Neural-network predictions for known or invented materials:

Crystal & Symmetry & Method & Resistivity times mean free path along worst axis [×10⁻¹⁶ Ω m²] \\
\hline
Sr₃CaLa₂ScSe₈ & Cmm2, no. 35 & ML-r²SCAN+rVV10 & 108 \\
Ta₄Nb₅Ru & P4/mmm, no. 123 & ML-r²SCAN & 16.1 \\
CaNi2Sn3 & C2/m & ML-r²SCAN & 36.7 \\
Mn5Ga5Fe5Co3Ni2 & Cm & ML-r²SCAN & 17.5 \\
UGe₂H & Pmma, no. 51 & ML-r²SCAN & 80 \\
ZrAg3Mg & Cmcm & ML-r²SCAN & 23.7 \\
RhNb₃S₈ & C2/c, no. 15 & ML-r²SCAN+rVV10 & 222 \\
Sr₂RhZrTe₆ & P4/mmm, no. 123 & ML-r²SCAN+U & 136 \\
Mo15N16 & Cm & ML-r²SCAN & 79 \\
ScGeCu₄Al₂ & C2/m, no. 12 & ML-r²SCAN & 20.2 \\
Sc₄N₂Pt & R-3m, no. 166 & ML-r²SCAN & 62 \\
Sc6Ge2AsTe3 & C2/m & ML-r²SCAN & 43.1 \\
Zr₆TaIn₅ & Cmmm, no. 65 & ML-r²SCAN & 31.5 \\
YSc3PtRh5 & Pm & ML-r²SCAN & 20.1 \\
Ca₂ZnGa₄Al₃ & R-3m, no. 166 & ML-r²SCAN & 75 \\
Co₄Rh₁₅Ge & P4/mmm, no. 123 & ML-r²SCAN & 14.0 \\
AlVIr6Pt4Rh6 & C2/m & ML-r²SCAN & 12.4 \\
Tb₃Y₆As₂S₅O₂ & P6₃mc, no. 186 & ML-r²SCAN & 66 \\
Ca5LaPd6 & Cmmm & ML-r²SCAN & 26.4 \\
Sc₄TiCu₂Al & R-3m, no. 166 & ML-r²SCAN & 31.6 \\
RuAl₂Sb₂ & Cc, no. 9 & ML-r²SCAN & 60 \\
Co₄Ta₂In₂C & P4/mmm, no. 123 & ML-r²SCAN & 63 \\
Ti₄CuN₂ & Cmcm, no. 63 & ML-r²SCAN & 31.3 \\
VPt₁₄Sn & P4/mmm, no. 123 & ML-r²SCAN & 12.3 \\
ScRuZn & Imma, no. 74 & ML-r²SCAN & 14.2 \\
Y₈CP₃S₄ & R-3m, no. 166 & ML-r²SCAN & 22.4 \\
La₂Sc₃Ni₂Ge₄Rh & P-42m, no. 111 & ML-r²SCAN & 67 \\
Sc₂Ni₂V & C2/c, no. 15 & ML-r²SCAN & 25.2 \\
Ho5Pd2In4 & Pbam & ML-r²SCAN & 45.5 \\
Ta₂Pt₉Se & Iba2, no. 45 & ML-r²SCAN & 73 \\
Sr₉Al₄Zn₂In₄Co₈ & P4/mmm, no. 123 & ML-r²SCAN & 135 \\
TaAl₄Zn₆Fe₄Ge & R3m, no. 160 & ML-r²SCAN & 51 \\